# A fitted model's guesses for known or invented materials

| Formula | Symmetry | Case | Functional | Result |
|---|---|---|---|---|
| Mg4RuO6 (magnesium ruthenium oxide) | R-3c | - | ML-DFT-HSE06 | real part of the refractive index 1.98 |
| Zn2Cr7Se7I8Cl3 | P-3m1 | - | ML-r2SCAN+rVV10 shifted to the HSE06 gap | RI at 589 nm (polarization ⊥ c) 3.15 |
| RuTaPd6 | P4/mmm | - | ML-DFT-r2SCAN | rms Fermi velocity ⟨v_F²⟩^(1/2) 3.16 ×10⁵ m/s |
| LaNiGaGe2 (lanthanum nickel gallium germanide) | Cmmm | - | ML-DFT-r2SCAN | atomisation energy per atom 4.48 eV per atom |
| LiAlO2 (lithium aluminum oxide) | Pmc2_1 | - | ML-DFT-r2SCAN | magnitude of the piezoelectric charge constant under hydrostatic pressure 2.78 pC/N |
| Mn8ReAs2 (manganese rhenium arsenide) | I2_12_12_1 | - | ML-DFT-r2SCAN | bulk resistivity × electron mean free path 33.8 ×10⁻¹⁶ Ω m² |
| Na2La2Te3Se | P1 | - | ML-r2SCAN+rVV10 | electron m* (∥ c) 0.75 m_0 |
| C22H24Yb2O16 | Pnnm | - | ML-r2SCAN+rVV10 | hole DOS effective mass 9.0 m_0 |
| Y-Mg-Pt compound Y2MgPt2 | Cmmm | - | ML-DFT-r2SCAN | ε″ (interband, 0.5 eV) 59 |
| Gd8SiN3S3 | R-3m | - | ML-DFT-r2SCAN | wavelength of the dip in R(λ) 499 nm |
| Sr3Mg4V9O4 (strontium magnesium vanadium oxide) | P2_1/c | - | ML-DFT-r2SCAN | ε″ (interband, 0.75 eV) 22.1 |
| Zr-Ta-Ga-Cu compound Zr3TaGa3Cu15 | P4/mmm | - | ML-DFT-r2SCAN | ħω_p (intraband, unscreened) 3.61 eV |
| Lu16TeSe7S16 | Pbcn | 300 K | ML-r2SCAN+rVV10 | volumetric heat capacity at constant volume 1.60 MJ/(m³ K) |
| LaPt4B | P6/mmm | - | ML-DFT-r2SCAN | DOS at EF with SOC 0.311 per eV per atom |
| Pt4InBi3 | P-6m2 | - | ML-DFT-r2SCAN | intensity reflection coefficient at 650 nm 66.2 % |
| CdTiO3 (cadmium titanium oxide) | R-3 | - | ML-DFT-r2SCAN | birefringence 0.172 |